# A fitted model's guesses for real and hypothetical materials (not calculations)

WO3 (space group #33), (110) surface plane, from the bulk band edges
functional: ML-DFT (r2SCAN)
ionization energy: 8.55 eV

LuTaO4 (space group #13), (001) surface plane, from the bulk band edges
functional: ML-hybrid DFT (HSE06)
ionization energy: 8.82 eV

K5MnNi3F15 (space group #11), (101) surface plane, from the bulk band edges
functional: ML-r²SCAN+U
ionization energy: 6.60 eV

VO2F·H2O (space group #7), (10-1) surface plane, from the bulk band edges
functional: ML-hybrid DFT (HSE06)
ionization energy: 9.00 eV

ordered Cd0.5Zn0.5S (space group #160), (11-20) surface plane, from the bulk band edges
functional: ML-hybrid DFT (HSE06)
ionization energy: 6.54 eV

Na2CrO4 (space group #62), (100) surface plane, from the bulk band edges
functional: ML-hybrid DFT (HSE06)
ionization energy: 7.17 eV

CaBiS2F (space group #129), (100) surface plane, from the bulk band edges
functional: ML-hybrid DFT (HSE06)
ionization energy: 5.29 eV

ordered RbAg5Te1.5Se1.5 (space group #166), (10-17) surface plane, from the bulk band edges
functional: ML-DFT (r2SCAN)
ionization energy: 4.56 eV